1. PtFe (space group P213), (201) surface: ML-DFT (r2SCAN) surface energy γ 1.91 J/m2
2. Y$_{11}$Pd$_{4}$Hg$_{9}$ (space group Pbam, #55): ML-DFT (r2SCAN) plasma energy ħω_p 2.71 eV
3. β-(In$_{0.125}$Ga$_{0.875}$)$_{2}$O$_{3}$/β-Al$_{1.25}$In$_{0.5}$Ga$_{0.25}$O$_{3}$ heterojunction, coherently strained to (001)-oriented β-AlGaO$_{3}$: an ML model of a dielectric-dependent hybrid+SOC (remark: this method failed a lab check) conduction band discontinuity ΔE$_{c}$ (positive if higher in β-Al$_{1.25}$In$_{0.5}$Ga$_{0.25}$O$_{3}$) 0.59 eV
4. Li2TlInI6 (space group C2): ML-DFT (r2SCAN) predicted band gap E$_{g}$ 2.18 eV
5. C$_{10}$H$_{12}$CuN$_{4}$O$_{4}$ (space group P2$_{1}$/c, #14): ML-r2SCAN+rVV10 modulus of rigidity (G) 8.5 GPa
6. Pr$_{10}$Zr$_{3}$Ni$_{5}$Sn$_{2}$O$_{30}$ (space group C2/c, #15): ML-r2SCAN+U (remark: without LO-TO splitting) highest phonon wavenumber at q = 0 (without LO–TO splitting) 713 cm^-1
7. amorphous In$_{0.6}$B$_{0.4}$O$_{1.5}$ on top of GaN: ML-r2SCAN with hybrid band edges (remark: a learned potential made the glass; this method failed a lab check) conduction band discontinuity (In$_{0.6}$B$_{0.4}$O$_{1.5}$ minus GaN) -0.32 eV
8. amorphous Mg0.8Ga0.2O1.1 on 4H-SiC: ML-r2SCAN with hybrid band edges (remark: a learned potential made the glass; this method failed a lab check) conduction band discontinuity (Mg$_{0.8}$Ga$_{0.2}$O$_{1.1}$ minus 4H-SiC) -0.40 eV
9. F-43m InSb(110) on P63/mmc Nb2AlC(0001), fit 2: ML-r2SCAN+rVV10 (remark: this method failed a lab check) work of separation per unit area 2.68 J/m2
10. a-Sc$_{0.29}$Hf$_{0.27}$La$_{0.27}$Al$_{0.17}$O$_{1.49}$N$_{0.1}$: ML-r2SCAN with HSE06's shift (remark: a learned potential made the glass; this method failed a lab check) predicted band gap energy by the Tauc method 4.54 eV
11. MgZnSe2 (space group I-42d), (102) surface, from the bulk band edges: ML-hybrid DFT (HSE06) VBM depth below vacuum 6.61 eV
12. HgRhF$_{6}$ (space group R$\bar{3}$, #148): ML-hybrid DFT (HSE06) clamped-ion dielectric permittivity ε(∞) 3.05
13. CsNaUF$_{6}$ (space group P4$_{1}$, #76): ML-r2SCAN+U predicted band gap E$_{g}$ 2.12 eV
14. MgGa$_{4}$O$_{7}$ (space group C2/c, #15), (110) facet, from the bulk band edges: ML-hybrid DFT (HSE06) VBM depth below vacuum 8.23 eV
15. Mn$_{2}$AgCuO$_{2}$ (space group Fmmm, #69): ML-HSEsol predicted band gap E$_{g}$ 0.36 eV
16. Rb$_{2}$PrSbSe$_{4}$ (space group P2$_{1}$/m, #11): ML-hybrid DFT (HSE06) (remark: 4f levels left out) predicted band gap E$_{g}$ 1.60 eV